Estimated by a model fitted to DFT

rhombohedral Ti5Al2C3(0001) covered by cubic Laves phase ScNi2(111)
functional: ML-estimated r²SCAN+rVV10
work of separation: 4.8 J/m²

hexagonal LiPd(10-11) covered by cubic NiMnSb(111)
functional: ML-estimated r²SCAN+rVV10
work of separation: 2.7 J/m²

rhombohedral RbLuO2(10-14) covered by rhombohedral KLaS2(10-11)
functional: ML-estimated r²SCAN+rVV10
work of separation: 0.4 J/m²

body-centered cubic Nb(100) covered by hexagonal Zr(0001)
functional: ML-estimated r²SCAN+rVV10
work of separation: 3.9 J/m²

P63/mcm Nb5N6(10-10) on I4/mmm Ca4Sb2O(001)
functional: ML-estimated r²SCAN+rVV10
remark: this method failed a lab check: work of separation
work of separation: 1.8 J/m²

cubic YIr2(111) covered by cubic SrMg(111)
functional: ML-estimated r²SCAN+rVV10
work of separation: 2.9 J/m²

Pm-3m HoRh(111) on P63/mmc Ru(10-11)
functional: ML-estimated r²SCAN+rVV10
work of separation: 4 J/m²

Cu(001) on Y2Si2O7(110) (thortveitite structure)
functional: ML-estimated r²SCAN+rVV10
remark: this method failed a lab check: a work of adhesion's change between two substrates
work of separation: 1 J/m²

columbite-type MgNb2O6(010) covered by hexagonal NiAs(10-10)
functional: ML-estimated r²SCAN+rVV10
remark: this method failed a lab check: work of separation
work of separation: 0.5 J/m²

cubic CaO(100) covered by rhombohedral LaAlO3(01-12)
functional: ML-estimated r²SCAN+rVV10
work of separation: 0.8 J/m²

rhombohedral PdCoO2(01-12) covered by tetragonal MoSi2(101)
functional: ML-estimated r²SCAN+rVV10
work of separation: 2.6 J/m²

trigonal TiSe2(0001) covered by fcc Cu(100)
functional: ML-estimated r²SCAN+rVV10
work of separation: 1.4 J/m²

cubic PbS(111) covered by tetragonal Ni2B(110)
functional: ML-estimated r²SCAN+rVV10
remark: this method failed a lab check: work of separation
work of separation: 2.2 J/m²

cubic ScB12(111) covered by tetragonal CoPt(101)
functional: ML-estimated r²SCAN+rVV10
work of separation: 5 J/m²

tetragonal InPS4(100) covered by B2 NdHg(111)
functional: ML-estimated r²SCAN+rVV10
remark: this method failed a lab check: work of separation
work of separation: 2.5 J/m²

trigonal Sb2Te(0001) covered by orthorhombic Ni2Si(101)
functional: ML-estimated r²SCAN+rVV10
work of separation: 1.5 J/m²

C2/c BiVO4(010) on P4/nmm BiOF(001)
functional: ML-estimated r²SCAN+rVV10
work of separation: 0.7 J/m²

rhombohedral Ni3C(01-12) covered by hexagonal TiB2(0001)
functional: ML-estimated r²SCAN+rVV10
work of separation: 5.5 J/m²

tetragonal SrMoO4(001) covered by tetragonal FePt(001)
functional: ML-estimated r²SCAN+rVV10
remark: this method failed a lab check: work of separation
work of separation: 1.5 J/m²

orthorhombic AlInN2(010) [wurtzite (10-10)] covered by tetragonal Ta2Se(001)
functional: ML-estimated r²SCAN+rVV10
remark: this method failed a lab check: work of separation
work of separation: 0.6 J/m²

cubic ZrMo2(100) covered by hexagonal La(0001)
functional: ML-estimated r²SCAN+rVV10
work of separation: 3.1 J/m²

F-43m ScPdSb(110) on Pa-3 ZnSe2(110)
functional: ML-estimated r²SCAN+rVV10
work of separation: 1.9 J/m²

Cd(0001) on top of B-terminated VB2(0001)
functional: ML-estimated r²SCAN+rVV10
remark: this method has passed no lab check, and failed one on pairs that react
work of separation: 1.6 J/m²

tetragonal Sr4As2O(001) covered by orthorhombic Gd3NbO7(010)
functional: ML-estimated r²SCAN+rVV10
work of separation: 1 J/m²

hexagonal Pt2B(10-10) covered by tetragonal Ba2Nb5O9(001)
functional: ML-estimated r²SCAN+rVV10
work of separation: 1.9 J/m²

rhombohedral Sb2Te2Se(0001) covered by CsCl-type TiTc(111)
functional: ML-estimated r²SCAN+rVV10
remark: this method failed a lab check: work of separation
work of separation: 2.5 J/m²

α-W(100) covered by fluorite-type PtIn2(111)
functional: ML-estimated r²SCAN+rVV10
work of separation: 3 J/m²

orthorhombic BiTi8O7(010) covered by hexagonal Mg(0001)
functional: ML-estimated r²SCAN+rVV10
work of separation: 1.1 J/m²

trigonal SrMg2Sb2(0001) covered by A15 W(111)
functional: ML-estimated r²SCAN+rVV10
remark: this method failed a lab check: work of separation
work of separation: 2.6 J/m²

Pna21 ZnSiN2(010) on P43212 ZnP2(001)
functional: ML-estimated r²SCAN+rVV10
work of separation: 1.4 J/m²

rhombohedral LaAlO3(11-20) covered by cubic Nb3Pt(110)
functional: ML-estimated r²SCAN+rVV10
remark: this method failed a lab check: work of separation
work of separation: 2.2 J/m²

FeB-type ZrGe(001) covered by face-centered cubic Pb(100)
functional: ML-estimated r²SCAN+rVV10
work of separation: 1.3 J/m²